# Learned estimates of DFT results for materials that may not exist (not simulated directly)

Q: What does ML-DFT (r2SCAN) give for Sc16As9Pb3 (space group P-3m1, No. 164)?
A: The room-temperature resistivity is 77 uOhm cm.